VReSiIr3 [C2221] by ML-r²SCAN => absorption cross section per unit volume of a small sphere in water from 400 to 700 nm 7.1 μm²/μm³
cubic ScN(100)/orthorhombic CsPbBr3(010) interface by ML-r2SCAN+rVV10 => interface dipole -1.2 eV
TiSc4P5 [P6_3/mmc] by ML-r²SCAN => imaginary relative permittivity (2nk) at 633 nm 14
TiCu2P2 [P-3m1], neutral P vacancy, P-rich by ML-r²SCAN => formation energy without structural relaxation 2.7 eV
In(101) on MgCO3(10−14) (calcite structure) by ML-r2SCAN+rVV10 => interface distance d_int 2.9 Å
Te3Ni2Ag [P4/mmm] by ML-r²SCAN => DOS at the Fermi level 0.6 per eV per atom
NbFrCl6 [C2/c] by ML-r2SCAN + spin-orbit coupling => conduction-band spin-splitting coefficient α 0.000 eV Å
zinc cadmium thiocyanate [I-4] by ML-r2SCAN + spin-orbit coupling => valence-band spin-splitting coefficient α 0.079 eV Å
ScGa2N3 [Imm2] by ML-r2SCAN + spin-orbit coupling => r2SCAN+SOC band gap 2.5 eV
Sn3RhF3 [R-3c] by ML-r²SCAN => Debye characteristic temperature from the first moment of the phonon spectrum 335 K
FeMoY2O6 [P2_1/c] by ML-r2SCAN+U => B/G 2.3
(001) Ga4ZnMg4Te11 surface [P2_12_12_1] by ML-r²SCAN => direction-averaged surface stress (tensile positive) 0.2 N/m